ML-r2SCAN+rVV10, quasi-harmonic to first order gives CaInO<sub>2</sub>Cl (space group #107) a r²SCAN orientation-averaged coefficient of linear thermal expansion at 300 K of 14.5 ppm/K. ML-r2SCAN predicts that CrCu<sub>2</sub>Ag<sub>2</sub>Ge<sub>3</sub>O<sub>13</sub> (space group #2) (absolute temperature 300 K) has an isotopically pure κ<sub>ph</sub> of 4.2 W m-1 K-1. ML-r2SCAN predicts that Zr<sub>4</sub>PdMg<sub>3</sub> (space group #25) has an electrical resistivity at 300 K of 76 μΩ-cm. ML-r2SCAN predicts that Sc<sub>4</sub>GeAsS<sub>2</sub> (space group #10) has an ω<sub>p</sub> of 3.91 eV. ML-r2SCAN predicts that MnVMoSe<sub>6</sub> (space group #156) has an elastic shear modulus of 20.2 GPa. ML-r2SCAN predicts that a neutral C vacancy in Hf6CB2 (space group P-31m) (C-rich) has a formation enthalpy of 2.64 eV. ML-r2SCAN+rVV10 predicts that the Fm-3m Pd(100)/P4<sub>2</sub>/mnm MgH<sub>2</sub>(110) interface (remark: this method failed a lab check) has a work of separation (WoS) of 2.25 J/m². an ML model of a dielectric-dependent hybrid+SOC gives the PbTiO<sub>3</sub>/PbHf<sub>x</sub>Ge<sub>1−x</sub>O<sub>3</sub> (x = 0.5) interface grown on YInO<sub>3</sub>(001) (remark: this method failed a lab check) a CBO (PbHf<sub>0.5</sub>Ge<sub>0.5</sub>O<sub>3</sub> − PbTiO<sub>3</sub>) of 0.59 eV. ML-r2SCAN, without spin-orbit coupling, over all directions predicts that Rb<sub>3</sub>Ba<sub>2</sub>SrAuO<sub>4</sub> (space group #148) has a m<sub>e</sub>* of 0.83 m0. ML-r2SCAN with HSE06 band edges gives a Ni<sub>Sc</sub> center in Sc<sub>6</sub>WO<sub>12</sub> (space group #148) (at the allowed chemical potentials that minimize its formation energy) (remark: further charges may be stable) a formation energy for E<sub>F</sub> in the middle of the band gap of 0.72 eV. ML-BEEF-vdW, on RPBE's structures gives a (10-1) slab of Sr<sub>2</sub>PtGe<sub>2</sub> (space group #12) an E<sub>ads</sub> of OH (BEEF-vdW) of -1.49 eV. ML-r2SCAN predicts that Be<sub>31</sub>NiO<sub>32</sub> (space group #42) has a total (electronic + ionic) dielectric constant of 6.8. ML-r2SCAN+rVV10 predicts that C:H glass (6 at.% H, density 2.433 g/cm³) (remark: a learned potential made the glass) has a formation energy of 0.56 eV per atom. ML-r2SCAN gives Dy2CrO6 (space group C2/c) a κ<sub>L</sub> (avg., isotopically pure, 300 K, r2SCAN-BTE) of 2.16 W m-1 K-1. ML-r2SCAN with HSE06 band edges gives a Li<sub>Ca</sub> center in ekanite (Ca<sub>2</sub>ThSi<sub>8</sub>O<sub>20</sub>) (remark: further charges may be stable) a (0/-) level relative to the valence band maximum of 2.06 eV. ML-r2SCAN+rVV10 predicts that the TiS<sub>2</sub>–monolayer BiOCl interface has an unrelaxed work of adhesion of 0.22 J/m². ML-r2SCAN gives Ag<sub>2</sub>ZnF<sub>5</sub> (space group #9) an estimated band gap of 0.15 eV. ML-r2SCAN with HSE06 band edges predicts that a F<sub>O</sub> center in ordered Zr<sub>0.5</sub>Ti<sub>0.5</sub>O<sub>2</sub> (space group #13) (at the allowed chemical potentials that minimize its formation energy) (remark: further charges may be stable) has a formation energy for E<sub>F</sub> in the middle of the band gap of -1.20 eV. ML-r2SCAN predicts that KNbSi2O7 (space group P4bm) has a m<sub>e</sub>* of 3.0 m0. ML-r2SCAN gives a (212) slab of NiPdZn<sub>6</sub> (space group #123) a surface energy σ of 1.27 J/m². ML-r2SCAN predicts that the (101) surface of Y2ZnO4 (space group Pnma) has an ionisation energy of 5.34 eV. ML-r2SCAN gives a stack with a mixed oxide of gallium (75%) and lanthanum (25%) between amorphous SiO<sub>2</sub> and amorphous HfO<sub>2</sub> (remark: a learned potential made the glass; this method failed a lab check; the HfO2 is largely crystalline) a ΔV<sub>th</sub> of -0.154 V. ML-r2SCAN+rVV10 predicts that the P2<sub>1</sub>/m MoTe<sub>2</sub>(001)/F-43m AlAs(110) interface (remark: this method failed a lab check) has a work of separation (WoS) of 0.25 J/m². ML-r2SCAN+rVV10 gives the Ti(0001)–monolayer h-BN interface an unrelaxed work of adhesion of 1.81 J/m².